Ca₃Mg₂CdZn₃As₆(112̄0) surface [P3m1, no. 156] by ML-r²SCAN → E_surf 0.8 J/m^2